{"formula": "amorphous AlNiSbH (atomic ratio Al:Ni:Sb:H = 78:6:9:7, ρ = 2.515 g/cm³)", "xc": "ML-r2SCAN+rVV10", "remark": "a learned potential made the glass", "Young's modulus [GPa]": 105}
{"formula": "amorphous Zn–In–Ti–O (26.6 at.% Zn, 12.9 at.% In, 4.9 at.% Ti and 55.7 at.% O)", "xc": "ML-r2SCAN+rVV10", "remark": "a learned potential made the glass", "Young's modulus [GPa]": 100}
{"formula": "amorphous Al–Sr–O (24.6 at.% Al, 19.3 at.% Sr and 56.1 at.% O)", "xc": "ML-r2SCAN+rVV10", "remark": "a learned potential made the glass", "Young's modulus [GPa]": 79}
{"formula": "amorphous Si83Al17 oxynitride with 20% N", "xc": "ML-r2SCAN+rVV10", "remark": "a learned potential made the glass", "Young's modulus [GPa]": 106}